formula, symmetry, functional, predicted onset above band gap [eV]
SrCdI4, P2/m, ML-r²SCAN shifted to the HSE06 gap+SOC, 0.221
Bi2B3Br3, P1, ML-r²SCAN+rVV10 shifted to the HSE06 gap, 0.193
BiCl3, C2/m, ML-r²SCAN+rVV10 shifted to the HSE06 gap, 0.190
C4H3Br3N2, P-1, ML-r²SCAN+rVV10 shifted to the HSE06 gap, 0.113
C6H16Cl2N2Pd, Cc, ML-r²SCAN+rVV10 shifted to the HSE06 gap, 0.065
MgGa2GeO6, C2/c, ML-r²SCAN shifted to the HSE06 gap, 0.170
W26S53, P1, ML-r²SCAN shifted to the HSE06 gap, 0.309
AuTaF6, I4/m, ML-r²SCAN shifted to the HSE06 gap, 0.232
Ba2HgSeO6, P41, ML-r²SCAN shifted to the HSE06 gap, 0.778
Rb2Na2SnO4, P-1, ML-r²SCAN shifted to the HSE06 gap, 0.120
BaAg2HfF8, P2/m, ML-r²SCAN shifted to the HSE06 gap, 1.068
Ba4Sn4O11, P1, ML-r²SCAN shifted to the HSE06 gap, 0.543
YZn3P3, Pnma, ML-r²SCAN shifted to the HSE06 gap, 0.881
Hg17H15BrS2, P21, ML-r²SCAN+rVV10 shifted to the HSE06 gap, 0.377
Cs2ThP4O12, Cm, ML-r²SCAN shifted to the HSE06 gap, 0.124
TlNaTeF6, P312, ML-r²SCAN shifted to the HSE06 gap, 0.110